ML estimates for known or invented materials (not simulated directly):

Cd1 Cu2 Mg3 Rh2 Sb4 (100) [P4̄m2, #115]; ML-r2SCAN; r²SCAN adsorption energy of H -0.37 eV
VSe₂ contact to 1L-PtSe₂; ML-r2SCAN+rVV10; unrelaxed interfacial cleavage energy 0.30 J m⁻²
Au1 Cu1 Pm1 [P6̄m2, #187]; ML-r2SCAN; enthalpy of formation -0.57 eV atom⁻¹
melt-quenched amorphous Sn₁₆.₆Ga₉.₅Al₆Zn₅.₇O₆₂.₂; ML-r2SCAN+rVV10 (remark: a learned potential made the glass); ΔE_form -2.00 eV atom⁻¹
Li in Pt at 650 K; ML-r2SCAN; grain boundary segregation free energy 0.02 eV
amorphous Ta67Si22Ti11 oxide; ML-r2SCAN with HSE06's shift (remark: a learned potential made the glass; this method failed a lab check); estimated Tauc bandgap Eg 4.61 eV
O12 P4 Rb1 Tb1 [P2₁/c, #14], Tm_{Tb}; ML-HSE06 (remark: further charges may be stable; 4f levels left out); E(+/0) - E_VBM 1.05 eV
La2NBr2F [Ibam]; ML-r2SCAN; effective hole mass 2.64 m_e
C1 F6 N1 Sb1 Se3 [P1̄, #2]; ML-r2SCAN+rVV10; me* 3.8 m_e
Ge2 O7 Ra1 Zn2 [R32, #155]; ML-r2SCAN; effective hole mass 4.0 m_e
melt-quenched amorphous Sn₂₂.₅Sr₉.₇In₅.₂O₆₂.₅; ML-r2SCAN+rVV10 (remark: a learned potential made the glass); mass density 5.99 g/cc
melt-quenched amorphous Si₂₆.₉Ta₅.₅O₆₇.₆; ML-HSE06 (remark: a learned potential made the glass); estimated electronic gap counting tail states 5.60 eV